Estimated by a model fitted to DFT

When Pnma HfSi(001) on Ibam Ba2ZnBi2(010) is calculated with ML-predicted r2SCAN+rVV10 (remark: this method failed a lab check: work of separation), the interfacial work of separation is 0.95 J/m^2. We ran ML-predicted r2SCAN+rVV10 on AgI(100) with a ScN(100) overlayer and found that its interfacial work of separation is 0.6 J/m^2. We ran ML-predicted r2SCAN+rVV10 on NdS(100) with an Os(0001) overlayer and found that its interfacial work of separation is 2.42 J/m^2. We ran ML-predicted r2SCAN+rVV10 on I41md NbAs(103) on Pm-3m TiTc(111) and found that its interfacial work of separation is 3.52 J/m^2. When Pt₂Si(112) with a PtSi(100) overlayer is calculated with ML-predicted r2SCAN+rVV10, the interfacial work of separation is 2.79 J/m^2. When InAs(110) with a PdGa(110) overlayer is calculated with ML-predicted r2SCAN+rVV10 (remark: this method failed a lab check: work of separation), the interfacial work of separation is 1.52 J/m^2. When BaO(001) covered by Pb(111) is calculated with ML-predicted r2SCAN+rVV10 (remark: this method failed a lab check: a work of adhesion's change between two substrates), the interfacial work of separation is 0.55 J/m^2. We ran ML-predicted r2SCAN+rVV10 on Pd₄S(100) with a Ta₂Si(112) overlayer and found that its interfacial work of separation is 4.69 J/m^2. We ran ML-predicted r2SCAN+rVV10 on Bi₂OS₂(001) with a VTc(110) overlayer (remark: this method failed a lab check: work of separation) and found that its interfacial work of separation is 2.56 J/m^2. When B₆As(0001) with a WB₂(0001) overlayer is calculated with ML-predicted r2SCAN+rVV10 (remark: this method failed a lab check: work of separation), the interfacial work of separation is 5.91 J/m^2. We ran ML-predicted r2SCAN+rVV10 on TaP(101) with a Fe(110) overlayer and found that its interfacial work of separation is 4.11 J/m^2. We ran ML-predicted r2SCAN+rVV10 on KBr(110) with a HgCdO₂(11-1) overlayer and found that its interfacial work of separation is 0.66 J/m^2. We ran ML-predicted r2SCAN+rVV10 on Cmcm Sr3Sn2O7(100) on Fm-3m NaBr(100) and found that its interfacial work of separation is 0.85 J/m^2. When BiOI(001) with a TaIrTe₄(001) overlayer is calculated with ML-predicted r2SCAN+rVV10 (remark: this method failed a lab check: work of separation), the interfacial work of separation is 0.25 J/m^2. When Ag₃AsS₃(11-20) with a MgBr₂(0001) overlayer is calculated with ML-predicted r2SCAN+rVV10, the interfacial work of separation is 0.21 J/m^2. When LiF(100) with a ZnIn₂Se₄(100) overlayer is calculated with ML-predicted r2SCAN+rVV10, the interfacial work of separation is 0.12 J/m^2. When P6/mmm ScB2(0001) on P6/mmm YSi2(11-20) is calculated with ML-predicted r2SCAN+rVV10, the interfacial work of separation is 3.28 J/m^2. We ran ML-predicted r2SCAN+rVV10 on P42/mnm Ti2N(110) on Pm-3m NdZn(110) and found that its interfacial work of separation is 2.64 J/m^2. When Hf₃Te₂(001) with an YRh₂(100) overlayer is calculated with ML-predicted r2SCAN+rVV10, the interfacial work of separation is 1.55 J/m^2. We ran ML-predicted r2SCAN+rVV10 on I4/mcm Zr2Ni(110) on P-3m1 HfTe2(0001) and found that its interfacial work of separation is 1.72 J/m^2. We ran ML-predicted r2SCAN+rVV10 on ZnWO₄(010) covered by In(101) (remark: this method failed a lab check: a work of adhesion's change between two substrates) and found that its interfacial work of separation is 0.48 J/m^2. When La₂Pd₂O₅(100) with a Cu₃Au(100) overlayer is calculated with ML-predicted r2SCAN+rVV10 (remark: this method failed a lab check: work of separation), the interfacial work of separation is 1.39 J/m^2. When Sc₂O₃(100) with a Ta(100) overlayer is calculated with ML-predicted r2SCAN+rVV10 (remark: this method failed a lab check: work of separation), the interfacial work of separation is 1.54 J/m^2. We ran ML-predicted r2SCAN+rVV10 on PbSb₂O₆(11-20) with a TaTe₂(20-1) overlayer (remark: this method failed a lab check: work of separation) and found that its interfacial work of separation is 0.32 J/m^2. We ran ML-predicted r2SCAN+rVV10 on Pm-3m Ni3Si(110) on I4/mmm Ba2SnO4(001) (remark: this method failed a lab check: work of separation) and found that its interfacial work of separation is 1.56 J/m^2. We ran ML-predicted r2SCAN+rVV10 on MgCu₂(100) with a Ti₆O(10-10) overlayer and found that its interfacial work of separation is 3.63 J/m^2. When cubic CuI(111)A with a Ta₂Ni(110) overlayer is calculated with ML-predicted r2SCAN+rVV10 (remark: this method failed a lab check: work of separation), the interfacial work of separation is 2.22 J/m^2. We ran ML-predicted r2SCAN+rVV10 on NdZn(111) with an YAg(110) overlayer and found that its interfacial work of separation is 2.08 J/m^2. We ran ML-predicted r2SCAN+rVV10 on P63/mmc Ti(10-11) on P2/c YTaO4(010) (remark: this method failed a lab check: work of separation) and found that its interfacial work of separation is 2 J/m^2. When MgO(100) with a NdN(100) overlayer is calculated with ML-predicted r2SCAN+rVV10, the interfacial work of separation is 0.65 J/m^2. When Imma Zn2SnO4(100) [spinel (110)] on F-43m HfPdSn(110) is calculated with ML-predicted r2SCAN+rVV10, the interfacial work of separation is 2.62 J/m^2. We ran ML-predicted r2SCAN+rVV10 on Li₂CeP₂(10-11) with a ZrIr₃(100) overlayer (remark: this method failed a lab check: work of separation) and found that its interfacial work of separation is 3.55 J/m^2.